Estimates from a network trained on simulations

MnCuReO6 (P63/m)
functional: ML-r2SCAN+U
slope of ln(magnetic moment) vs. ln(volume): 0.3

Sn4RuNi3Cu2 (Pmm2)
functional: ML-r2SCAN
slope of ln(magnetic moment) vs. ln(volume): 5.5

Mo4Lu2O15 (P-1)
functional: ML-r2SCAN+U
slope of ln(magnetic moment) vs. ln(volume): 0.1

Zr2NiGe2 (C2/m)
functional: ML-r2SCAN
slope of ln(magnetic moment) vs. ln(volume): 2.2

In2FeSi3PPt2 (P312)
functional: ML-r2SCAN
slope of ln(magnetic moment) vs. ln(volume): 3.0

Mn4AgS8 (R-3m)
functional: ML-r2SCAN
slope of ln(magnetic moment) vs. ln(volume): 0.4